Rough figures, taken from calculations and perturbed at random.

The VBO (Si0.5Ge0.5 − Si) obtained with approximate r²SCAN for the Si0.5Ge0.5/Si(001) interface (remark: the alloy is an ordered stand-in) is about 0.4 eV.
The predicted VBO (Ge − Si) for the Ge/Si(110) heterojunction, using approximate r²SCAN, is 0.7 eV.
If approximate r²SCAN is used for the interface of GaAs on Ge(001), the resulting VBO (GaAs − Ge) is -0.8 eV.
The approximate r²SCAN functional places the VBO (In0.5Al0.5P − In0.5Ga0.5P) for the interface of In0.5Al0.5P on In0.5Ga0.5P(001) at about -0.1 eV.
Going by approximate r²SCAN, the VBO (AlN − GaN) for the junction between the AlN layer and the underlying (0001)-oriented GaN should be -0.4 eV.
Q: What is the approximate r²SCAN VBO (Al0.25Ga0.75N − GaN) for the junction between the Al0.25Ga0.75N layer and the underlying (0001)-oriented GaN? A: about -0.06 eV.
Checked the approximate HSE06 VBO (Ge − Si0.25Ge0.75) for the interface of Ge on Si0.25Ge0.75(001) (remark: the alloy is an ordered stand-in) and got 0.27 eV.
The table lists the approximate HSE06 VBO (In0.5Al0.5As − InP) for the junction between the In0.5Al0.5As layer and the underlying (001)-oriented InP as about 0.1 eV.
Approximate r²SCAN predicts the VBO (GaAs − Ge) for the GaAs/Ge(110) interface to be about -0.7 eV.
What does approximate r²SCAN give for the VBO (Ge − Si0.25Ge0.75) of the interface of Ge on Si0.25Ge0.75(001) (remark: the alloy is an ordered stand-in)? about 0.17 eV.
Using approximate HSE06, we find that the VBO (Ge − Si) for the Ge/Si(001) heterojunction is 0.89 eV.
